ML estimates (not calculations).

## orthorhombic BaCu$_{2}$SiTe$_{4}$ (I222, #23)
ML-r²SCAN+rVV10 results
unscreened plasma frequency: 0.5 eV

## cubic InRuSc$_{2}$ (Fm$\bar{3}$m, #225)
ML-r²SCAN results
unscreened plasma frequency: 4.7 eV